Estimates, from a fitted model

ML-estimated heat of formation [eV/atom]
rhombohedral FeS₁₃Ir₆ (R3̄, No. 148), -0.50
KCeH₄, -0.55
Hf(MoSe₄)₂, -0.61
SmLa2, -0.04
Cmc21 Na2PtSe2, -0.88
LaSe3Cl9, -1.12
cubic YSi₆ (Pm3̄m, No. 221), -0.07
GeAg, 0.09
K₃Ta₅O₁₄, -2.96
NaLuIn2Cl6, -1.79
Hg3Se2Br1.5Cl0.5, -0.48
TbTaF8, -3.73
PdRhGa, -0.58
GaSbTe₄, -0.23
B2Sb2S5, -0.37
BrErO, -3.28
Cd2Co, 0.09
N₂V, -0.56
SrNaPO₄, -3.00
Sm₃Gd₂₂, -0.08
P4/nmm NdTeCl, -2.10
samarium pyrogermanate, -2.91
Y₂Mo₂Te₂CuO₁₄, -2.15
NaH₂ClO, -1.46